SrZrF6 (Cmme), F vacancy
functional: ML-r²SCAN with HSE06 band edges
remark: further charges may be stable
transition level above valence band (+1/0): 7.66 eV

P6/mmm LaZn5(10-10) on P-6m2 InSe(0001)
functional: ML-r²SCAN+rVV10 with HSE06 band edges
remark: this method failed a lab check
electron barrier: 0.48 eV

a-Si22.2B18.9O31.2N27.7
functional: ML-r²SCAN+rVV10
remark: a learned potential made the glass
density: 2.31 g/cm³

film of Pb(001) on LiYF4(101)
functional: ML-r²SCAN+rVV10
remark: this method failed a lab check
work of separation: 0.24 J/m²